Properties predicted by machine learning for known or invented materials (not first-principles results):

We ran ML-DFT (r2SCAN) on the Fe₃Sc₂Si(101̄4) surface (R3̄m) and found that its surface energy is 2.11 J/m2.

We ran ML-r2SCAN+rVV10 on amorphous Ag50P29Sn21 oxide (remark: a learned potential made the glass) and found that its Young's modulus is 63 GPa.